A fitted model's guesses.

Calculations on NiAs2O6 [C2/c] with ML-r2SCAN+U and HSE06 yield a high-frequency dielectric constant ε_∞ of 3.20.
Calculations on ZnAl2B28 [P1] with ML-r2SCAN meta-GGA yield a high-frequency dielectric constant ε_∞ of 10.4.
With ML-r2SCAN meta-GGA, we obtain for rhombohedral ZnAl₄As₄Te [R3m, no. 160] a high-frequency dielectric constant ε_∞ of 8.4.
Calculations on orthorhombic NaNbV₂O₈ [Cmcm, no. 63] with ML-HSE06 hybrid DFT yield a high-frequency dielectric constant ε_∞ of 3.81.
Calculations on triclinic Rb₄Po₂Se₃O [P1, no. 1] with ML-r2SCAN meta-GGA yield an electronic part of the relative permittivity at the r²SCAN level of 5.59.
Calculations on hexagonal ErHS [P6̄m2, no. 187] with ML-r2SCAN and r2SCAN+rVV10 yield a high-frequency dielectric constant ε_∞ of 7.11.
With ML-r2SCANh, we obtain for orthorhombic LiCaYNb₂O₉ [Pccn, no. 56] a high-frequency dielectric constant ε_∞ of 3.93.
Calculations on fluoralforsite (Ba₅(PO₄)₃F) with ML-HSE06 hybrid DFT yield a high-frequency dielectric constant ε_∞ of 2.75.
With ML-PBE0, we obtain for orthorhombic ordered Sr₀.₅Ca₀.₅Dy₂O₄ [Pmc2₁, no. 26] a high-frequency dielectric constant ε_∞ of 3.69.
Calculations on triclinic CaSiO₃ [P1̄, no. 2] with ML-r2SCANh yield a high-frequency dielectric constant ε_∞ of 2.69.
With ML-r2SCAN meta-GGA, we obtain for monoclinic Be₂TaN₃ [Cc, no. 9] an electronic part of the relative permittivity at the r²SCAN level of 6.78.
With ML-HSE06 hybrid DFT, we obtain for monoclinic BeB₂C₂ [Cc, no. 9] a high-frequency dielectric constant ε_∞ of 7.41.